Rough figures, taken from calculations and perturbed at random.

System: Sb in place of P at the interface of In0.5Al0.5P on In0.5Ga0.5P(001) (1.55×10¹⁴ per cm²); functional: approximate HSE06; interface segregation energy with respect to a bulk-like site in In0.5Ga0.5P: 0.0 eV.
The value we adopt for the approximate HSE06 impurity energy at the interface relative to the Ge interior of antimony substituted for germanium or silicon at the interface of Ge grown on Si(111) (2D concentration of 1.95×10¹⁴ atoms per cm²) is about -0.28 eV.
We consider Ge_Al or Ge_Ga at the Al0.25Ga0.75N/GaN(0001) interface (2D concentration of 0.95×10¹⁴ atoms per cm²), for which the approximate r2SCAN interface segregation energy with respect to a bulk-like site in GaN is about 0.0 eV.
Evaluating the interface segregation energy with respect to a bulk-like site in GaAs for Te_As or Te_P at the In0.5Ga0.5P/GaAs(001) interface (2D concentration of 1.56×10¹⁴ atoms per cm²) with approximate r2SCAN gives 0.0 eV.
The approximate HSE06 interface segregation energy with respect to a bulk-like site in Al0.25Ga0.75As for Cl as an interstitial at the interface of Al0.25Ga0.75As on GaAs(001) (1.56×10¹⁴ per cm²) is about -0.09 eV.
Within approximate r2SCAN, the interface segregation energy with respect to a bulk-like site in In0.5Ga0.5P for an interstitial copper atom at the interface of In0.5Al0.5P grown on (001)-oriented In0.5Ga0.5P (2D concentration of 1.55×10¹⁴ atoms per cm²) comes to about -0.2 eV.
For the interface segregation energy with respect to a bulk-like site in GaAs for F as an interstitial at the interface of In0.5Ga0.5P on GaAs(001) (1.56×10¹⁴ per cm²), the approximate r2SCAN value is -0.35 eV.
Entry for Br_i at the Ge/Si(111) heterointerface (2D concentration of 1.95×10¹⁴ atoms per cm²) (remark: another sort of site lies lower): approximate HSE06 impurity energy at the interface relative to the Si interior = about -0.38 eV.
If approximate HSE06 is used for interstitial Cl at the GaAs/Ge(001) interface (2D concentration of 1.55×10¹⁴ atoms per cm²) (remark: another sort of site lies lower), the resulting impurity energy at the interface relative to the Ge interior is about -0.17 eV.
Estimated interface segregation energy with respect to a bulk-like site in In0.5Al0.5As for Si in place of Al or In at the interface of In0.5Al0.5As on InP(001) (1.43×10¹⁴ per cm²) (approximate r2SCAN): about -0.29 eV.
If approximate r2SCAN is used for an interstitial copper atom at the interface of Al0.25Ga0.75As grown on (001)-oriented GaAs (2D concentration of 1.56×10¹⁴ atoms per cm²), the resulting interface segregation energy with respect to a bulk-like site in Al0.25Ga0.75As is 0.0 eV.
The value we adopt for the approximate HSE06 interface segregation energy with respect to a bulk-like site in Si0.5Ge0.5 of interstitial Li at the Si0.5Ge0.5/Ge(001) interface (2D concentration of 1.55×10¹⁴ atoms per cm²) (remark: the alloy is an ordered stand-in) is about 0.11 eV.
Within the approximate r2SCAN approximation, the interface segregation energy with respect to a bulk-like site in In0.5Ga0.5P for Sb_P at the In0.5Al0.5P/In0.5Ga0.5P(001) interface (2D concentration of 1.55×10¹⁴ atoms per cm²) takes the value 0.02 eV.
For Be in place of Ga or In at the interface of In0.25Ga0.75N on GaN(0001) (2.85×10¹⁴ per cm²), the approximate r2SCAN interface segregation energy with respect to a bulk-like site in In0.25Ga0.75N is 0.16 eV.
The approximate r2SCAN data give the interface segregation energy with respect to a bulk-like site in GaAs for Mn in place of Al or Ga at the interface of AlAs on GaAs(001) (1.56×10¹⁴ per cm²) as -0.01 eV.
